# Approximate values from a learned model for possibly hypothetical materials

According to ML-r2SCAN+rVV10, tetragonal AgAl5Se10S [P-42m, tetragonal] has an average LTC at room temperature excluding isotope scattering, from r2SCAN Boltzmann transport calculations of 1.73 W/m·K.

At the ML-r2SCAN+rVV10 level, tetragonal Zn2CdMgTe4 [I-42m, tetragonal] shows an average LTC at room temperature excluding isotope scattering, from r2SCAN Boltzmann transport calculations of 6.4 W/m·K.

According to ML-r2SCAN+U+rVV10, orthorhombic CrMnTeO6 [P21212, orthorhombic] (absolute temperature 300 K) has a κ_lat without phonon-isotope scattering of 5.9 W/m·K.

According to ML-r2SCAN, orthorhombic Al2SrCO3N2 [P212121, orthorhombic] has an average LTC at room temperature excluding isotope scattering, from r2SCAN Boltzmann transport calculations of 1.83 W/m·K.

At the ML-r2SCAN+rVV10 level, tetragonal AlKSiSe4 [I-4, tetragonal] (absolute temperature 300 K) shows a κ_lat without phonon-isotope scattering of 0.93 W/m·K.

According to ML-r2SCAN+U, monoclinic CrAlY2O6 [P21/c, monoclinic] (absolute temperature 300 K) has a κ_lat without phonon-isotope scattering of 9.4 W/m·K.

According to ML-r2SCAN, rhombohedral Sn2MgCa2GeN6 [R-3m, rhombohedral] (absolute temperature 300 K) has a κ_lat without phonon-isotope scattering of 9.8 W/m·K.

According to ML-r2SCAN, orthorhombic Ti4Ca2SrSi2O15 [Pnma, orthorhombic] (absolute temperature 300 K) has a κ_lat without phonon-isotope scattering of 2.82 W/m·K.

According to ML-r2SCAN, triclinic V2LiO6 [P-1, triclinic] (absolute temperature 300 K) has a κ_lat without phonon-isotope scattering of 3.3 W/m·K.

At the ML-r2SCAN level, cubic rhodium trifluoride [Fd-3m, cubic] (absolute temperature 300 K) shows a κ_lat without phonon-isotope scattering of 12.7 W/m·K.

At the ML-r2SCAN+rVV10 level, orthorhombic antiperovskite Ca3SiO [Pnma, orthorhombic] (absolute temperature 300 K) shows a κ_lat without phonon-isotope scattering of 4.0 W/m·K.

According to ML-r2SCAN+rVV10, orthorhombic In5Sb3Te3 [Pmm2, orthorhombic] has an average LTC at room temperature excluding isotope scattering, from r2SCAN Boltzmann transport calculations of 2.42 W/m·K.

At the ML-r2SCAN level, rhombohedral Zn3MgTeS3 [R3m, rhombohedral] shows an average LTC at room temperature excluding isotope scattering, from r2SCAN Boltzmann transport calculations of 12.5 W/m·K.

According to ML-r2SCAN, monoclinic AlLa4SrN2O6 [P21/c, monoclinic] has an average LTC at room temperature excluding isotope scattering, from r2SCAN Boltzmann transport calculations of 2.11 W/m·K.

According to ML-r2SCAN, monoclinic PdCaSrO3 [C2/m, monoclinic] (absolute temperature 300 K) has a κ_lat without phonon-isotope scattering of 4.9 W/m·K.

At the ML-r2SCAN+rVV10 level, monoclinic SnCd4HgFr2Se8 [C2/c, monoclinic] (temperature: 300) shows an average LTC at room temperature excluding isotope scattering, from r2SCAN Boltzmann transport calculations of 0.272 W/m·K.